Note: every value here is a machine-learned estimate of the named method's result; none was calculated or measured. Some random noise has been added.

The surrogate HSE number for the pair binding energy (positive if bound) for neutral pair from neutral constituents of a defect pair of interstitial B and Na substituting for Si in ZrSiO4 (I41/amd) is 9.17 eV.
Within the surrogate r²SCAN approximation, the bulk-to-interface transfer energy (dopant energy at the best interface site minus that in the semiconductor) for Ta at an interstitial site at the interface of NbAu<sub>2</sub> on Si(001) (remark: an idealized interface) takes the value -2.54 eV.
Modelling Al on Si's site next to interstitial Pd in zinc-blende SiGe (F-43m, an ordered alloy) with surrogate HSE, one finds that the pair binding energy (energy cost of separating the pair) for neutral pair from neutral constituents is 1.32 eV.
This section concerns the TiN(001)/Pd<sub>2</sub>Si(11-21) stack with S at a coverage of 0.25 ML between the layers (remark: not checked against measurements), whose relaxed interfacial work of separation in surrogate r²SCAN is 0.7 J m⁻².
Surrogate HSE predicts the complex binding energy (> 0 is attractive) for neutral pair from neutral constituents for Au on Si's site next to H on C's site in 3C-SiC (F-43m) to be 3.4 eV.
When an interstitial Ag atom at the interface of ErAs (rock salt) on Si(001) (remark: an idealized interface) is treated with surrogate r²SCAN, the interfacial segregation energy (energy at the preferred interface site, taking the semiconductor interior as zero) is -3.08 eV.
As for In(101) on La-ended La<sub>2</sub>SiO<sub>5</sub>(010) with an amount of Mg equivalent to 0.92 ML between them (remark: not checked against measurements), the work of separation after relaxation with surrogate r²SCAN comes out at about 1.1 J m⁻².
If you need the association energy (neutral pair from neutral constituents, isolated defects minus complex) for the Sb_Si-Ru_Si associate in diamond cubic Si, surrogate HSE gives 1.1 eV.
Turning to the Pt(111)/O-ended PtCoO<sub>2</sub>(0001) boundary decorated with O impurities at 8.3e14 cm⁻² (remark: this method has passed no lab check, and failed one on pairs that react), the surrogate r²SCAN+rVV10 relaxed film-substrate work of separation amounts to 0.3 J m⁻².
Based on surrogate HSE, the interstitial binding energy (relative to the existing neutral cluster and a distant neutral interstitial, positive if bound) for Mn at an interstitial site trapped by the Sb2V cluster in germanium (Ge) is estimated at 3.0 eV.
For reference, the surrogate HSE binding energy of the complex (neutral pair from neutral constituents, energy cost of separating the pair) for phosphorus replacing selenium neighboring the gold interstitial in 2H-tungsten(IV) selenide (P63/mmc, no. 194) is 1.8 eV.
At the surrogate r²SCAN+rVV10 level, the relaxed separation energy per unit area for Sn(100)/Mo-ended Mo<sub>2</sub>B(001) with S at an areal density of 2.2 nm^-2 between film and substrate (remark: this method has passed no lab check, and failed one on pairs that react) is about 2.2 J m⁻².
